All values below are estimates from a machine-learned model of what the named method would give, not calculations or measurements. Some random noise has been added.

For reference, the estimated HSE06 defect-defect binding energy for the Fe interstitial next to a single Fe interstitial in monoclinic HfO2 (remark: all defects neutral) is 0.99 eV.
The short answer is that the estimated HSE06 complex binding energy (sum of the two neutral formation energies minus that of the neutral pair) for a complex of Al substituting for Ga and a single Al interstitial at nearest-neighbour separation in GaP (F-43m) is 1.1 eV.
Using estimated HSE06, we find that the pair stabilization energy (energy saved by combining two neutral defects into a neutral complex) for one Te atom in place of a host P atom and O occupying one P site in adjacent positions in the zinc-blende InP lattice is 0.87 eV.
For a defect pair in ZnS with a single Li atom replacing Zn next to an interstitial Al atom, we find the estimated HSE06 neutral complex binding energy to be 3.9 eV.
The estimated HSE06 result for the pair binding strength (energy by which the neutral pair lies below its separate neutral constituents) of the nearest-neighbour configuration of Li at a site normally held by Mg and a single Na atom replacing Mg in MgO is 0.4 eV.
The binding energy (energy released when two neutral defects form a neutral pair) obtained with estimated HSE06 for bulk 2H-WS2 with Nb on the W sublattice sitting right next to Ru occupying one W site is 0.5 eV.
Modelling the Sc_i defect immediately neighbouring substitutional N on the Se site in zinc-blende ZnSe with estimated HSE06, one finds that the neutral-state binding energy is 3.36 eV.
Note on InP containing one vanadium atom in place of a host In atom and an extra W atom between lattice sites as nearest neighbours: association energy (energy released on pairing, with all species neutral) with estimated HSE06 is 1.8 eV.
This section concerns the Bi_Ga substitutional defect as a nearest neighbour of a single Mg atom replacing Ga in zinc-blende GaAs, whose pair binding energy (neutral charge states, negative if unbound) in estimated HSE06 is 1.85 eV.
The pair binding energy (neutral charge states, negative if unbound) obtained with estimated HSE06 for the nearest-neighbour configuration of an adsorbed Ag atom and F substituting for Mo in monolayer MoTe2 is 2.38 eV.
We report the estimated HSE06 defect-defect binding energy for Cr occupying one La site paired with a single Re atom replacing La at nearest-neighbour distance in La2O3 (P-3m1) (remark: all defects neutral) as -0.11 eV.
We consider the 1NN complex of the Pd_La substitutional defect with the Se-on-O substitution in LaAlO3, for which the estimated HSE06 pair dissociation energy (energy needed to split the neutral pair into isolated neutral defects) is 2.4 eV.
For a system consisting of a substitutional Y atom adjacent to a substitutional Pd atom in C (Fd-3m), the estimated HSE06 binding energy (drop in energy from two distant neutral defects to one neutral pair) is 2.06 eV.
